# Machine-learning estimates for materials that may not exist (not calculations)

Ag<sub>3</sub>SiS<sub>4</sub> in #31, silicon interstitial migration, path: the easiest; ML-r2SCAN+rVV10 on a learned potential's paths; migration energy: 0.71 eV
YZn in #28, zinc vacancy hopping, path: the easiest; ML-r2SCAN on a learned potential's paths; migration energy: 0.73 eV
zirconium monosulfide in #187, sulfur vacancy hopping, path: the easiest; ML-r2SCAN on a learned potential's paths; migration energy: 3.23 eV
Al<sub>5</sub>Ga<sub>9</sub>P<sub>14</sub> in #165, aluminum interstitial migration, ion charge: 3, path: the easiest; ML-r2SCAN on a learned potential's paths; migration energy: 1.23 eV
AgSc<sub>3</sub>As<sub>2</sub>Te<sub>2</sub> in #115, silver vacancy hopping, ion charge: 1, path: the easiest; ML-r2SCAN+rVV10 on a learned potential's paths; migration energy: 0.54 eV
zinc germanium nitride in #33, zinc interstitial migration, ion charge: 2, path: the easiest; ML-HSE06 on a learned potential's paths; migration energy: 0.26 eV
ordered In<sub>0.75</sub>Ga<sub>0.25</sub>Sb in #215, indium vacancy hopping, ion charge: 3, path: the easiest; ML-HSE06 on a learned potential's paths; migration energy: 1.52 eV
YSb<sub>3</sub>Te<sub>6</sub> in #166, tellurium vacancy hopping, ion charge: -2, path: the easiest; ML-r2SCAN+rVV10 on a learned potential's paths; migration energy: 1.30 eV
Ca<sub>4</sub>GaN in #63, nitrogen vacancy hopping, path: the easiest; ML-r2SCAN on a learned potential's paths; migration energy: 1.99 eV
Mg<sub>2</sub>ScV<sub>3</sub>N<sub>6</sub> in #12, nitrogen vacancy hopping, path: the easiest; ML-r2SCAN on a learned potential's paths; migration energy: 2.15 eV
Sr2CoSbSe6 in C2/m, Sr migration by the vacancy mechanism, charge: 2, path: the easiest; ML-HSE06 on a learned potential's paths; migration energy: 1.05 eV
ordered MgTe<sub>0.75</sub>S<sub>0.25</sub> in #215, magnesium interstitial migration, ion charge: 2, path: the easiest; ML-r2SCAN on a learned potential's paths; migration energy: 0.76 eV
gallium phosphide in #216, gallium interstitial migration, ion charge: 3, path: the easiest; ML-r2SCAN on a learned potential's paths; migration energy: 0.92 eV
Ca3V2O8 in Pba2, V migration by the interstitial mechanism, charge: 2, path: the easiest; ML-HSE06 on a learned potential's paths; migration energy: 1.18 eV
FrHg<sub>5</sub>Cl<sub>11</sub> in #12, francium vacancy hopping, ion charge: 1, path: the easiest; ML-r2SCAN+rVV10 on a learned potential's paths; migration energy: 1.29 eV
BaGa<sub>2</sub>O(NO<sub>4</sub>)<sub>2</sub> in #5, barium vacancy hopping, ion charge: 2, path: the easiest; ML-HSE06 on a learned potential's paths; migration energy: 1.64 eV
CaLaTiO<sub>4</sub> in #39, calcium interstitial migration, ion charge: 2, path: the easiest; ML-HSE06 on a learned potential's paths; migration energy: 0.68 eV
CdGa<sub>2</sub>SnAs<sub>4</sub> in #121, cadmium vacancy hopping, ion charge: 2, path: the easiest; ML-HSE06 on a learned potential's paths; migration energy: 1.85 eV
LiMnGaF6 in P321, Li migration by the vacancy mechanism, charge: 1, path: the easiest; ML-r2SCAN+U on a learned potential's paths; migration energy: 0.72 eV
PbF2 in Pnma, Pb migration by the vacancy mechanism, charge: 2, path: the easiest; ML-HSE06 on a learned potential's paths; migration energy: 1.46 eV
Sr<sub>7</sub>Ge<sub>5</sub>N<sub>4</sub> in #11, nitrogen vacancy hopping, path: the easiest; ML-r2SCAN on a learned potential's paths; migration energy: 1.48 eV
PrHfZrIrRu in #139, zirconium vacancy hopping, path: the easiest; ML-r2SCAN on a learned potential's paths; migration energy: 1.78 eV
Zn<sub>5</sub>Ga<sub>3</sub> in #65, zinc interstitial migration, path: the easiest; ML-r2SCAN on a learned potential's paths; migration energy: 0.03 eV
CoPd2 in Pnma, Pd migration by the vacancy mechanism, path: the easiest; ML-r2SCAN on a learned potential's paths; migration energy: 0.78 eV